Machine-learning estimates, not calculations

Within surrogate HSE06, a complex of Ni substituting for Ga and Sn in place of one Ga atom in wurtzite GaN (P63mc) is found to have an energy gain upon Ni_Ga(-1) + Sn_Ga(+1) → Ni_Ga–Sn_Ga(0) of 0.41 eV.

A Zr_Al substitution beside Sc at an Al site in wurtzite AlN (P63mc) was studied in surrogate HSE06, where its binding energy (positive if they attract) (Sc_Al(0) + Zr_Al(+1) → Sc_Al–Zr_Al(+1)) equals 0.01 eV.

An As atom occupying a Zr site next to W replacing a Hf atom in HfZrO4 (Pc) (an ordered alloy) was studied in ML-predicted HSE06, where its energy released by the reaction As_Zr(-3) + W_Hf(0) → As_Zr–W_Hf(-3) equals 0.42 eV.

Within surrogate HSE06, tantalum in place of one hafnium atom next to interstitial beryllium in monoclinic HfO2 is found to have a binding energy (attraction positive) for Ta_Hf(-1) + Be_i(-1) → Ta_Hf–Be_i(-2) of 0.37 eV.

Within surrogate HSE06, the first-neighbour pair formed by interstitial N and Ca occupying one Zn site in wurtzite ZnO is found to have a binding energy of the +2 complex of 0.28 eV.

Cd on In's site next to Hf on In's site in zinc-blende InP was studied in ML-estimated HSE06, where its binding energy, neutral complex from neutral partners equals 1.67 eV.

The 1NN complex of Si occupying one Ga site with a single Y atom replacing Ga in β-Ga2O3 was studied in ML-estimated HSE06, where its binding energy in the neutral charge state equals 0.1 eV.

Within ML-HSE06, a complex of a H atom at an interstitial site and a Na interstitial in α-quartz SiO2 is found to have a neutral-state association energy of 4.47 eV.